PrNdTe2 [P4/mmm]
functional: ML-r2SCAN+rVV10
shear modulus G: 25.4 GPa

tetragonal CrCo<sub>2</sub>Ge [No. 139]
functional: ML-DFT-r2SCAN
shear modulus G: 104 GPa

orthorhombic Bi<sub>4</sub>Al<sub>4</sub>Sr<sub>3</sub> [No. 71]
functional: ML-r2SCAN+rVV10
shear modulus G: 13.7 GPa

hexagonal Ga<sub>8</sub>Al<sub>8</sub>Tb<sub>8</sub>La<sub>6</sub>CaRa [No. 187]
functional: ML-DFT-r2SCAN
shear modulus G: 33.7 GPa

rhombohedral VTa<sub>2</sub>Se<sub>4</sub>S<sub>2</sub> [No. 160]
functional: ML-r2SCAN+rVV10
shear modulus G: 26.8 GPa

orthorhombic SnNaKO<sub>3</sub> [No. 33]
functional: ML-DFT-r2SCAN
shear modulus G: 20.6 GPa

rhombohedral La<sub>2</sub>Sr<sub>2</sub>CTe<sub>2</sub>Se [No. 166]
functional: ML-r2SCAN+rVV10
shear modulus G: 33.4 GPa

CaCuHCl2 [P4/nmm]
functional: ML-DFT-r2SCAN
shear modulus G: 17.3 GPa

tetragonal Ga<sub>2</sub>Ag<sub>5</sub>Ca [No. 139]
functional: ML-DFT-r2SCAN
shear modulus G: 22.8 GPa

monoclinic GaRh<sub>4</sub>V<sub>3</sub> [No. 4]
functional: ML-DFT-r2SCAN
shear modulus G: 88 GPa

cubic Sn<sub>6</sub>Y<sub>11</sub>La<sub>3</sub>Se<sub>24</sub> [No. 221]
functional: ML-r2SCAN+rVV10
shear modulus G: 23.3 GPa

monoclinic TaZnBiO<sub>5</sub> [No. 4]
functional: ML-r2SCAN+U
shear modulus G: 49 GPa

Ca23PtNb4O32 [Cm]
functional: ML-DFT-r2SCAN
shear modulus G: 64 GPa

trigonal PdSiO<sub>4</sub> [No. 164]
functional: ML-DFT-r2SCAN
shear modulus G: 42.1 GPa

orthorhombic Th<sub>4</sub>CaN<sub>4</sub> [No. 36]
functional: ML-DFT-r2SCAN
shear modulus G: 59 GPa

hexagonal Zn<sub>13</sub>La<sub>16</sub> [No. 189]
functional: ML-DFT-PBEsol
shear modulus G: 18.5 GPa